## Ag (Fm-3m), dilute Si solute
ML-r2SCAN results
ΔH_sol (elemental solute reference): 0.9 eV

## Os2GaAl3 (C2)
ML-r2SCAN results
clamped-ion permittivity ε∞ computed with the r2SCAN functional: 19

## 1L PdS2 in contact with ZrN(100)
ML-r²SCAN+rVV10 results
unrelaxed separation energy per unit area: 2.8 J/m²

## GaAu3Y4 (Pmm2)
ML-r2SCAN results
electrical resistivity at 300 K: 62 μΩ cm

## (001)-oriented In3KO5 surface (Pnma)
ML-r²SCAN+rVV10 results
ionization energy: 5.4 eV

## Si0.85Zr0.15O0.8N0.8 glass
ML-r²SCAN+rVV10 results
remark: a learned potential made the glass
mass per unit volume: 3.2 g/cc

## Si16Ga20Se50Te14 glass
ML-r²SCAN+D3 results
remark: a learned potential made the glass
ΔEf: -0.4 eV per atom

## ZnBaAsF (P4/nmm), substitutional Li impurity at the Zn site, in the growth regime where the defect forms most readily
ML-r²SCAN with HSE06 band edges results
remark: further charges may be stable
defect formation enthalpy with the Fermi energy at midgap: -0.3 eV

## ScAgP2Se6 (P-31c), substitutional Sb impurity at the Se site
ML-HSE06 results
remark: further charges may be stable
(+/0) defect level above the top of the valence band: 0.5 eV

## F-43m CdSe(100) on R-3m CuGaO2(01-12)
ML-r²SCAN+rVV10 with HSE06 band edges results
valence band offset of the film with respect to the substrate: 0.2 eV

## NbB2SbTe2O12 (P-1)
ML-r²SCAN and r²SCAN+rVV10 results
εs: 17

## (111)-oriented NiLi6F8 surface (Fm-3m), from the bulk band edges
ML-HSE06 results
ionization energy: 7.5 eV

## (130)-oriented VO5As surface (Pnma)
an ML model of the study of adsorption in HSE06+D4 (starting from r²SCAN's structures) results
E_ads of NH3 (HSE06+D4): -1.5 eV

## Ga5Si93Te2 glass
ML-r²SCAN with HSE06's shift results
remark: a learned potential made the glass; this method failed a lab check
estimated optical band gap Eg from the Tauc plot: 1.3 eV

## CoAcSi3 (I4mm)
ML-r²SCAN+rVV10 results
estimated bandgap energy: 0.0 eV

## 57.3SiO2-27.4Y2O3-15.3SrO glass (mol%)
ML-r2SCAN results
remark: a learned potential made the glass
static dielectric constant: 11

## AlTaO4 (P2/c), (010) surface
an ML model of the study of adsorption in HSE06 (starting from r²SCAN's structures) results
E_ads of OH (HSE06): 2.2 eV

## junction between β-Al0.75In0.5Ga0.75O3 and β-AlGaO3 (substrate: β-Al1.25Ga0.75O3(−201))
an ML model of a dielectric-dependent hybrid + spin-orbit coupling results
remark: this method failed a lab check
conduction band offset of the second layer with respect to the first layer: 0.9 eV

## Zr3Zn11 (Immm)
ML-r2SCAN results
ωp: 3.4 eV

## Na9Ge2O11N (P1)
ML-r2SCAN results
hole mass: 33 m_e

## (131)-oriented MoScOC surface (Cmcm)
ML-PBEsol results
workfunction: 3.5 eV

## NaY5W12O32 (P2/m)
ML-HSE06 results
optical permittivity ε_opt: 5.0

## Sn3Ir on a-Al2O3
ML-r2SCAN results
remark: a learned potential made the glass
unrelaxed interfacial separation energy per unit area: 0.4 J/m²

## KO3 (P-421m), interstitial H atom
ML-HSE06 results
remark: further charges may be stable
(0/−) defect level above the top of the valence band: 2.1 eV